Learned estimates of DFT results for known or invented materials:

WSi2 (001) on a NbP (101) substrate by ML-r²SCAN+rVV10 (remark: this method failed a lab check) -> ideal work of separation (W_sep) 3.17 J/m2
Nb3Sn (100) on a La2TiO5 (010) substrate, coincidence cell 2 by ML-r²SCAN+rVV10 (remark: this method failed a lab check) -> ideal work of separation (W_sep) 1.72 J/m2
CaCO3 (10-11) on a cubic CdS (110) substrate by ML-r²SCAN+rVV10 (remark: this method failed a lab check) -> ideal work of separation (W_sep) 0.58 J/m2
monoclinic MoO2 (010) on a MgF2 (101) substrate by ML-r²SCAN+rVV10 (remark: this method failed a lab check) -> ideal work of separation (W_sep) 1.71 J/m2
TiN (100) on a Cs2PtC2 (11-20) substrate by ML-r²SCAN+rVV10 (remark: this method failed a lab check) -> ideal work of separation (W_sep) 0.52 J/m2
PrAlO3 (10-14) on a Cu3VS4 (110) substrate by ML-r²SCAN+rVV10 (remark: this method failed a lab check) -> ideal work of separation (W_sep) 1.02 J/m2
Li2S (110) on a Ga7Te10 (01-12) substrate by ML-r²SCAN+rVV10 (remark: this method failed a lab check) -> ideal work of separation (W_sep) 0.50 J/m2
hexagonal CdS (10-10) on a cubic CdSe (111)A substrate, coincidence cell 4 by ML-r²SCAN+rVV10 (remark: this method failed a lab check) -> ideal work of separation (W_sep) 0.67 J/m2
KF (100) on a Sm (0001) substrate by ML-r²SCAN+rVV10 (remark: this method failed a lab check) -> ideal work of separation (W_sep) 0.68 J/m2
AlTi4N3 (0001) on a V (110) substrate by ML-r²SCAN+rVV10 (remark: this method failed a lab check) -> ideal work of separation (W_sep) 5.20 J/m2
monoclinic MoO2 (10-1) on an Ir4Si5 (001) substrate by ML-r²SCAN+rVV10 (remark: this method failed a lab check) -> ideal work of separation (W_sep) 2.18 J/m2
Fd-3m LaRu2(110) on Cmce Bi2TeO6(110) by ML-r²SCAN+rVV10 (remark: this method failed a lab check) -> ideal work of separation (W_sep) 3.74 J/m2